Pd2Li3 (R-3c) by ML-DFT-r2SCAN → electronic density of states at the Fermi level N(EF) 0.231 per eV per atom
Ti2GaSi (Pm-3m) by ML-DFT-r2SCAN → electronic density of states at the Fermi level N(EF) 0.655 per eV per atom
V4SnC2Te (No. 187) by ML-DFT-r2SCAN → electronic density of states at the Fermi level N(EF) 0.639 per eV per atom
Ti2RhAl intermetallic (No. 21) by ML-DFT-r2SCAN → electronic density of states at the Fermi level N(EF) 0.532 per eV per atom
Ca3Ag4Al4 (Cmcm) by ML-DFT-r2SCAN → electronic density of states at the Fermi level N(EF) 0.407 per eV per atom
Cu3ZnBa intermetallic (No. 26) by ML-DFT-r2SCAN → electronic density of states at the Fermi level N(EF) 0.445 per eV per atom
molybdenum cobalt telluride MoCoTe3 (No. 63) by ML-DFT-r2SCAN → electronic density of states at the Fermi level N(EF) 0.394 per eV per atom
SrCu4Sn6 intermetallic (No. 194) by ML-DFT-r2SCAN → electronic density of states at the Fermi level N(EF) 0.373 per eV per atom